1. MnSbS (P4/nmm, tetragonal): ML-HSE06 hybrid DFT predicted bandgap energy 0.0 eV
2. amorphous MgO-doped SiO2 (8 mol% MgO): ML-r2SCAN meta-GGA (remark: a learned potential made the glass) predicted electronic band gap taking tail states into account 4.9 eV
3. Bi2WO7 (P2, monoclinic): ML-r2SCAN meta-GGA isotopically pure average lattice thermal conductivity at room temperature (r2SCAN, BTE) 2.0 W m-1 K-1
4. Zn8Cu7Ir8Pt(310) slab (Cm, monoclinic): ML-r2SCAN meta-GGA surface energy per unit area 1.8 J m-2